Estimates for ideal, clean interfaces

compound, functional, remark, work of separation [J/m²]
AcOBr(001)/IrF3(10-11) interface, ML-estimated r2SCAN+rVV10, -, 0.65
P63/mmc V2AlC(0001) on Pm-3m LuMg(100), ML-estimated r2SCAN+rVV10, -, 3.26
Fm-3m Ir(100) on R-3m CaUO4(01-12), ML-estimated r2SCAN+rVV10, this method failed a lab check: work of separation, 1.61
Fm-3m Cu(100) on Pnma CaTiO3(010), ML-estimated r2SCAN+rVV10, this method failed a lab check: work of separation, 1.19
As2Te3(100)/MgS(100) interface, ML-estimated r2SCAN+rVV10, -, 0.24
P63/mmc VP(10-10) on Fd-3m MgCu2(100), ML-estimated r2SCAN+rVV10, -, 2.24
PdGa(100)/Zn3Mo2O9(101) interface, ML-estimated r2SCAN+rVV10, this method failed a lab check: work of separation, 0.64
Y5Si3(0001)/HoRh(111) interface, ML-estimated r2SCAN+rVV10, -, 3.35
P-1 In4Sn3O12(100) on I-42m Ag2BaGeS4(110), ML-estimated r2SCAN+rVV10, -, 1.37
Pm-3m TlBr(110) on I4mm Pb2ZrTiO6(110) [perovskite (100)], ML-estimated r2SCAN+rVV10, -, 0.67
P-6m2 ZrTe(11-20) on C2/c BiVO4(11-1), ML-estimated r2SCAN+rVV10, this method failed a lab check: work of separation, 1.46
Y5Ge3(10-10)/LaMg2(110) interface, ML-estimated r2SCAN+rVV10, -, 2.35
Nb5Ge3(211)/NbSb2(20-1) interface, ML-estimated r2SCAN+rVV10, -, 2.43
CaO2H2(0001)/hexagonal CdSe(10-10) interface, ML-estimated r2SCAN+rVV10, -, 0.27
6H SiC(0001)A/Ba4Ta2O9(0001) interface, ML-estimated r2SCAN+rVV10, -, 0.87
TiB2(0001)/InP(111)B interface, ML-estimated r2SCAN+rVV10, this method failed a lab check: work of separation, 3.83
BN(110) (zinc blende structure) covered by Zr(0001), ML-estimated r2SCAN+rVV10, this method failed its lab check, 2.7
TaS2(0001)/Ge(111) interface, ML-estimated r2SCAN+rVV10, this method failed a lab check: work of separation, 1.05
Cu3Au(111) on MoO2(010) (tugarinovite structure), ML-estimated r2SCAN+rVV10, "this method has passed no lab check, and failed one on pairs that react", 1.09
Er(0001)/FeGa3(101) interface, ML-estimated r2SCAN+rVV10, this method failed a lab check: work of separation, 3.19
MgI2(0001)/InN(0001)A interface, ML-estimated r2SCAN+rVV10, -, 0.23
Ir(001) on LaAlO3(10−10) (rhombohedral perovskite structure), ML-estimated r2SCAN+rVV10, this method failed a lab check: a work of adhesion's change between two substrates, 1.42
P4132 Ta3Al2C(110) on Pm-3m LaPb3(110), ML-estimated r2SCAN+rVV10, -, 2.3
NdMg2(110)/TbAs(100) interface, ML-estimated r2SCAN+rVV10, -, 1.74
fcc Co(110)/ScPtSb(110) interface, ML-estimated r2SCAN+rVV10, this method failed a lab check: work of separation, 2.95
Pt(110)/Ag(100) interface, ML-estimated r2SCAN+rVV10, -, 2.91
P21/m HfS3(001) on P21/m HfSe3(10-1), ML-estimated r2SCAN+rVV10, -, 0.32
CaMg2N2(10-11)/Ag2BaS2(10-11) interface, ML-estimated r2SCAN+rVV10, -, 0.71
Nb3Si2(100)/LaMg3(110) interface, ML-estimated r2SCAN+rVV10, -, 2.55
NaTaO3(010) (orthorhombic perovskite structure) covered by Y(0001), ML-estimated r2SCAN+rVV10, this method failed a lab check: a work of adhesion's change between two substrates, 1.25
Pm-3m HfRu(110) on Cmcm ZrSi(010), ML-estimated r2SCAN+rVV10, -, 3.52
Cr(110)/SiC(110) [F-43m] interface, ML-estimated r2SCAN+rVV10, this method failed a lab check: work of separation, 4.61